Output of a DFT surrogate for known or invented materials (not calculations).

- tetragonal LaAuIrSnP (P4/nmm, tetragonal): ML-r²SCAN bare intraband plasma frequency ħω_p 4.35 eV
- monoclinic Ti17NbSi9C2 (P21/m, monoclinic): ML-r²SCAN E_ZPE 53.1 meV per atom
- Na6Mn3Pt5Se2S14 (P2/m): ML-r²SCAN estimated lowest direct bandgap 0.60 eV
- Ti2Mo4CoAl (R-3m): ML-r²SCAN reflectivity at 550 nm 59.0 %
- tetragonal BaSr2Sn6 (P4mm, tetragonal): ML-r²SCAN atomisation energy per atom 3.32 eV per atom
- orthorhombic CaY3Ti2Bi3S13 (Cmcm, orthorhombic): ML-r²SCAN Pugh ratio (K/G) 1.91
- hexagonal TiV9As8Se8S4 (P-6m2, hexagonal): ML-r2SCAN+rVV10 atomisation energy per atom 4.39 eV per atom
- cubic CoSi (110) on a Hg2Ge (111) [Fm-3m] substrate: ML-r2SCAN+rVV10 interfacial dipole energy 1.06 eV